Estimates, from a fitted model

ML-estimated refractive index:
Ba3Hg2C8I3F15: 1.64
AgC2O4N2H8Br: 1.69
SrH2O2: 1.58
Al0.47Ga0.53As: 3.15
K2CdH4Cl4O2: 1.57
Rb2TePdO6: 1.97
Na6Se2NO8F: 1.53
Li2HgI4: 2.06
orthorhombic SrS0.95Se0.05 [Pnma]: 2.13
orthorhombic Sm2SO6 [P2_12_12_1]: 1.85
weberite-type Gd3NbO7 [Cmcm]: 2.12
KFeGe3O8: 1.74
K2SrC2O6: 1.56
CuGaGeO4(OH): 1.84
RbGd(SO4)2: 1.61
Ba3Ag2S4: 2.38
Sr3Ga2Ge3O12: 1.80
Sn0.97Ca0.03Te [Fm-3m]: 3.51
cubic ZnS0.6Te0.4 [F-43m]: 2.49
Cu2Li3SbSe6: 2.90
orthorhombic DyLuO3 [Pnma]: 2.03
CaZrGe2O7: 1.82
ZnBr2O6: 1.80
orthorhombic Cd(NH3)2F2 [Imma]: 1.50
BaF3K: 1.41
C2H12CuBr4O2: 1.70
Mn2Fe2P2O5: 2.30
Cs2Cu2(WO4)3: 1.98
Cl2Mn2W3O12 [P213]: 2.02
CuReO3: 2.66
Na3Ag3Al2F12: 1.45
La2Te4SO14: 1.96